Surrogate-model predictions

formula & method & remark & work of separation [J/m^2] \\
\hline
orthorhombic FeSe₂(010)/orthorhombic Ag₂GeO₃(010) & ML-r2SCAN+rVV10 & - & 1.3 \\
Au(001) on HfSi(111) (FeB structure) & ML-r2SCAN+rVV10 & this method has passed no lab check, and failed one on pairs that react & 3 \\
hexagonal NbB₂(101̄1)/cubic ZnTe(110) & ML-r2SCAN+rVV10 & this method failed a lab check: work of separation & 0.9 \\
cubic TaN(100)/tetragonal CdZnTe₂(001) [zincblende (100)] & ML-r2SCAN+rVV10 & this method failed a lab check: work of separation & 1.1 \\
P63/mmc AlTi4N3(0001) on R-3m RbErO2(10-14) & ML-r2SCAN+rVV10 & this method failed a lab check: work of separation & 1.6 \\
cubic perovskite RbCaF₃(110)/orthorhombic RbO(011) & ML-r2SCAN+rVV10 & - & 0.2 \\
cubic YN(100)/orthorhombic Ca₃VN₃(100) & ML-r2SCAN+rVV10 & - & 0.4 \\
cubic RuAl(100)/hexagonal YCuO₂(112̄0) & ML-r2SCAN+rVV10 & this method failed a lab check: work of separation & 2.2 \\